Values estimated by a neural network (not first-principles results):

Crystal	Space group	Functional	Vibrational free energy F_vib at T = 298 K [meV/atom]
orthorhombic Si2GeRu6O18	Cmme, No. 67	ML-r²SCAN	65